Estimated by a model fitted to DFT

- baddeleyite-type HfO2, La occupying one Hf site in the first coordination shell of the Be_Hf substitutional defect: estimated HSE06 binding energy of the 0 complex 1.95 eV
- zinc-blende CdTe (F-43m), Ag on Cd's site next to interstitial Cr: estimated HSE06 defect-pair binding energy for Ag_Cd(-1) + Cr_i(+2) → Ag_Cd–Cr_i(+1) 0.79 eV